Predictions of a model fitted to DFT for real and hypothetical materials:

With ML-DFT (r2SCAN), we obtain for TiAu6In in No. 123 an interband ε_2 at 2 eV of 23.
With ML-r²SCAN+rVV10, we obtain for YCuNiS4 in Pm an interband ε_2 at 2 eV of 9.
Calculations on Pd15Sn4In in No. 123 with ML-DFT (r2SCAN) yield an interband ε_2 at 2 eV of 32.
With ML-DFT (r2SCAN), we obtain for Sc6Ti2PN2 in No. 160 an interband ε_2 at 2 eV of 13.